ML-r2SCAN meta-GGA predicts that LaAu3Zn5 (space group Pnma) has a shear modulus μ of 22.2 GPa.

ML-r²SCAN+rVV10 gives BaBi4Cu3LaTh (space group #7) a shear modulus μ of 37.7 GPa.

ML-r2SCAN meta-GGA gives Al5Hf4S (space group #139) a shear modulus μ of 76 GPa.

ML-r2SCAN meta-GGA gives Ga2Pt2Y (space group #139) a shear modulus μ of 26.1 GPa.

ML-r2SCAN meta-GGA gives Ag3B4Ge4Sb6Zr3 (space group #215) a shear modulus μ of 51 GPa.

ML-r2SCAN meta-GGA gives HfTa4FeIn6 (space group P3m1) a shear modulus μ of 60 GPa.

ML-r²SCAN+rVV10 gives Cu3Sb (space group P63/mmc) a shear modulus μ of 28.7 GPa.

ML-r²SCAN+D4 predicts that AuSbSe (space group Pca21) has a shear modulus μ of 15.0 GPa.